Machine-learning estimates, not calculations

Formula; System; Method; Result
sphalerite-type CdTe; H interstitial paired with interstitial K; estimated HSE06; pair binding energy (H_i(-1) + K_i(+1) → H_i–K_i(0)) 0.6 eV
monoclinic HfO2; Ca in place of one Hf atom paired with a Na_i interstitial; ML-predicted HSE06; binding energy with the Fermi level at the host's own trapped hole's level 0.25 eV